Machine-learning estimates, not calculations

Crystal	Theory	Remark	Result
Rb2CaH4(001) covered by LaSb(100)	ML-predicted r²SCAN+rVV10	this method failed a lab check: work of separation	ideal work of separation (W_sep) 0.52 J/m^2
NaAlF4(010) covered by TiGa3(112)	ML-predicted r²SCAN+rVV10	this method failed a lab check: work of separation	ideal work of separation (W_sep) 0.26 J/m^2
SrSb2O6(10-11) covered by TaSb2(001)	ML-predicted r²SCAN+rVV10	this method failed a lab check: work of separation	ideal work of separation (W_sep) 3.07 J/m^2
NdPdBi(110) covered by InP(110)	ML-predicted r²SCAN+rVV10	-	ideal work of separation (W_sep) 1.26 J/m^2
PtS(101) covered by V(110)	ML-predicted r²SCAN+rVV10	this method failed a lab check: work of separation	ideal work of separation (W_sep) 4.02 J/m^2
Fm-3m GeTe(100) on Pnma CaH2(001)	ML-predicted r²SCAN+rVV10	-	ideal work of separation (W_sep) 0.55 J/m^2
Ta4AlC3(0001) covered by NbSe2(0001)	ML-predicted r²SCAN+rVV10	-	ideal work of separation (W_sep) 2.26 J/m^2
CoSn2(110) covered by Lu(0001)	ML-predicted r²SCAN+rVV10	-	ideal work of separation (W_sep) 2.89 J/m^2
I-42d MgSiAs2(001) on F-43m SiC(100)	ML-predicted r²SCAN+rVV10	-	ideal work of separation (W_sep) 3.43 J/m^2
R-3m PtCoO2(01-12) on Immm RbO(001)	ML-predicted r²SCAN+rVV10	this method failed a lab check: work of separation	ideal work of separation (W_sep) 0.57 J/m^2
P6422 TaSi2(10-10) on Fm-3m LaH2(110)	ML-predicted r²SCAN+rVV10	-	ideal work of separation (W_sep) 2.03 J/m^2
SiS2(010) covered by LaMg3(110)	ML-predicted r²SCAN+rVV10	this method failed a lab check: work of separation	ideal work of separation (W_sep) 0.29 J/m^2
BaZnF4(110) covered by KrF2(101)	ML-predicted r²SCAN+rVV10	-	ideal work of separation (W_sep) 0.37 J/m^2
hexagonal CdS(10-10) covered by RbDyS2(10-14)	ML-predicted r²SCAN+rVV10	-	ideal work of separation (W_sep) 0.61 J/m^2
Si2CN4(100) covered by FeP2(010)	ML-predicted r²SCAN+rVV10	-	ideal work of separation (W_sep) 1.28 J/m^2
YbSi2(11-20) covered by Pb(111)	ML-predicted r²SCAN+rVV10	-	ideal work of separation (W_sep) 1.09 J/m^2
CaMoO4(001) covered by ferroelectric orthorhombic ZrO2(100)	ML-predicted r²SCAN+rVV10	-	ideal work of separation (W_sep) 2.22 J/m^2
CoSn2(100) covered by CuAl2(110)	ML-predicted r²SCAN+rVV10	-	ideal work of separation (W_sep) 1.77 J/m^2
Pd(111) on HfN(001) (rock salt structure)	ML-predicted r²SCAN+rVV10	this method has passed no lab check, and failed one on pairs that react	separation work 4.24 J/m^2
Pbcn Rh2O3(010) on P63/mmc LiO(10-10)	ML-predicted r²SCAN+rVV10	-	ideal work of separation (W_sep) 0.65 J/m^2
SmRh(100) covered by TaSb2(10-1)	ML-predicted r²SCAN+rVV10	-	ideal work of separation (W_sep) 2.65 J/m^2
WN(0001) covered by Ti5Si3(0001)	ML-predicted r²SCAN+rVV10	-	ideal work of separation (W_sep) 5.9 J/m^2
SnTe(110) covered by CuInTe2(110)	ML-predicted r²SCAN+rVV10	-	ideal work of separation (W_sep) 0.63 J/m^2
LiAlSi(110) covered by orthorhombic SrZrO3(001)	ML-predicted r²SCAN+rVV10	-	ideal work of separation (W_sep) 1.72 J/m^2